Estimated by a model fitted to DFT

Y5Si3 (0001)/RbPrSe2 (0001) by ML-r2SCAN+rVV10 (remark: this method failed a lab check: work of separation) → W_sep 0.76 J/m^2
In (101)/PrB6 (111) by ML-r2SCAN+rVV10 → W_sep 1.04 J/m^2
Ce(001) on MgGa2O4(001) (spinel structure) by ML-r2SCAN+rVV10 (remark: this method failed a lab check: a work of adhesion's change between two substrates) → W_sep 1.56 J/m^2
I-43m Pd16S7(110) on Pm-3n Cr3Si(110) by ML-r2SCAN+rVV10 → W_sep 4.55 J/m^2
SrTl (110)/PrCd (110) by ML-r2SCAN+rVV10 → W_sep 1.69 J/m^2
P-1 HfZrO4(101) [baddeleyite (-101)] on P-3m1 BaMg2P2(10-11) by ML-r2SCAN+rVV10 → W_sep 1.28 J/m^2
VTc (111)/TiAl3 (112) by ML-r2SCAN+rVV10 → W_sep 4.16 J/m^2
P4/nmm PaAs2(001) on I41/a BaMoO4(001) by ML-r2SCAN+rVV10 (remark: this method failed a lab check: work of separation) → W_sep 1.34 J/m^2
MnBi (10-10)/Nb5Si3 (110) by ML-r2SCAN+rVV10 → W_sep 2.21 J/m^2
TiB (001)/ZrSi2 (021) by ML-r2SCAN+rVV10 → W_sep 3.34 J/m^2
HgIn (10-14)/AlInN2 (100) [wurtzite (11-20)] by ML-r2SCAN+rVV10 (remark: this method failed a lab check: work of separation) → W_sep 1.48 J/m^2
Cmcm TaB(001) on Cmcm Nb2B3(010) by ML-r2SCAN+rVV10 → W_sep 4.78 J/m^2
MgCu2 (111)/TbN (100) by ML-r2SCAN+rVV10 (remark: this method failed a lab check: work of separation) → W_sep 1.75 J/m^2
Rh (001)/Ta-ended tungsten carbide-structured TaN (10−12) by ML-r2SCAN+rVV10 (remark: this method has passed no lab check, and failed one on pairs that react) → W_sep 5.67 J/m^2
Pmmn Cu3Al(021) on P4/mmm BaNb4O6(001) by ML-r2SCAN+rVV10 → W_sep 1.55 J/m^2
monoclinic MoO2 (100)/Ru (0001) by ML-r2SCAN+rVV10 → W_sep 2.57 J/m^2
ZrOS (100)/Ba2MgWO6 (100) by ML-r2SCAN+rVV10 → W_sep 2.31 J/m^2
Pm-3m PaIr3(111) on Pm-3m Ni3Si(111) by ML-r2SCAN+rVV10 → W_sep 4.13 J/m^2
Au (111)/YbSi2 (10-11) by ML-r2SCAN+rVV10 → W_sep 2.08 J/m^2
CaZnF4 (001)/Zn3Mo2O9 (001) by ML-r2SCAN+rVV10 → W_sep 0.91 J/m^2
CuTe (001)/Fe3Al (110) by ML-r2SCAN+rVV10 → W_sep 1.21 J/m^2
Ca (111)/RhSi (110) by ML-r2SCAN+rVV10 (remark: this method has passed no lab check, and failed one on pairs that react) → W_sep 2.56 J/m^2
Al (100)/HoTe (100) by ML-r2SCAN+rVV10 → W_sep 1.2 J/m^2
Pm-3m ZrRu(110) on P63mc PbI2(0001) by ML-r2SCAN+rVV10 (remark: this method failed a lab check: work of separation) → W_sep 1.24 J/m^2
CuAu(101) on TaSi2(0001) (C40 structure) by ML-r2SCAN+rVV10 (remark: this method has passed no lab check, and failed one on pairs that react) → W_sep 3.14 J/m^2
VB (001)/Ba3Nb2O8 (01-12) by ML-r2SCAN+rVV10 (remark: this method failed a lab check: work of separation) → W_sep 1.31 J/m^2
ZrIr3 (111)/MgBr2 (0001) by ML-r2SCAN+rVV10 (remark: this method failed a lab check: work of separation) → W_sep 0.46 J/m^2
LaPd3 (111)/Sm2O2S (0001) by ML-r2SCAN+rVV10 (remark: this method failed a lab check: work of separation) → W_sep 1.19 J/m^2
Mo5Ge3 (100)/Nb4N5 (001) by ML-r2SCAN+rVV10 → W_sep 2.03 J/m^2
IrO2 (110)/InGaSb2 (001) [zincblende (100)] by ML-r2SCAN+rVV10 (remark: this method failed a lab check: work of separation) → W_sep 1.77 J/m^2
NiAl (110)/VN (001) by ML-r2SCAN+rVV10 (remark: this method has passed no lab check, and failed one on pairs that react) → W_sep 1.56 J/m^2
P4/mmm CoPt(101) on Cmcm SnSe(010) by ML-r2SCAN+rVV10 (remark: this method failed a lab check: work of separation) → W_sep 1.42 J/m^2